Neural-network predictions:

ML-r2SCAN run on Li₂BiS₃(001) surface (P-1) finished: surface energy γ = 0.20 J/m2
ML-r2SCAN run on MgZnIn(311) surface (F-43m) finished: surface energy γ = 0.76 J/m2
ML-r2SCAN run on CeRuRh(013) surface (Imma) finished: surface energy γ = 1.54 J/m2
ML-r2SCAN run on CaNiO2 (P21/c), (10-1) surface finished: surface energy γ = 0.84 J/m2
ML-r²SCAN+D4 run on SeO₂(310) surface (I-42d) finished: surface energy γ = 0.29 J/m2
ML-r2SCAN run on TiVO₃(01-15) surface (R-3) finished: surface energy γ = 1.54 J/m2
ML-r2SCAN run on InBi (P63/mmc), (11-21) surface finished: surface energy γ = 0.33 J/m2
ML-r2SCAN run on MgNb₃Se₆(0001) surface (P6₃22) finished: surface energy γ = 0.49 J/m2
ML-r2SCAN run on InAlO3 (Pnma), (101) surface finished: surface energy γ = 1.59 J/m2
ML-r2SCAN run on KNi34Zn23GaGe5 (Cmmm), (100) surface finished: surface energy γ = 1.22 J/m2
ML-r2SCAN run on Ti₃Be₇Si₂(001) surface (C2) finished: surface energy γ = 2.20 J/m2
ML-r2SCAN run on CaScTi₄Al₄V₄(100) surface (P4/nmm) finished: surface energy γ = 1.60 J/m2
ML-r²SCAN+rVV10 run on CsLi₃Te₂(10-1) surface (C2/m) finished: surface energy γ = 0.30 J/m2
ML-r²SCAN+rVV10 run on IrAs₂(131) surface (Fdd2) finished: surface energy γ = 1.66 J/m2
ML-r²SCAN+U+rVV10 run on RbNi₂SiO₃(AsO₄) (R-3), (10-10) slab finished: surface energy γ = 0.99 J/m2
ML-r2SCAN run on LaRuBN(001) surface (P4/nmm) finished: surface energy γ = 1.04 J/m2
ML-r2SCAN run on TaO(AsO₄) (Pca2₁), (110) slab finished: surface energy γ = 0.96 J/m2
ML-r2SCAN run on Zr₃O(10-11) surface (R-3c) finished: surface energy γ = 1.96 J/m2
ML-r2SCAN run on Zr₃P₃N(110) surface (Fd-3m) finished: surface energy γ = 1.03 J/m2
ML-r2SCAN run on GdAlMoH2Pd2Ru (P2/m), (001) surface finished: surface energy γ = 1.36 J/m2
ML-r2SCAN run on Y₁₂Bi₃VO₂₈(11-1) surface (C2/m) finished: surface energy γ = 0.95 J/m2
ML-r²SCAN+rVV10 run on Cs₂ZnSnTe₄(110) surface (Pm) finished: surface energy γ = 0.23 J/m2
ML-r2SCAN run on MgAuP(10-12) surface (P3m1) finished: surface energy γ = 0.54 J/m2
ML-r2SCAN run on W₇Si₆O₁₈(10-11) surface (R3) finished: surface energy γ = 1.25 J/m2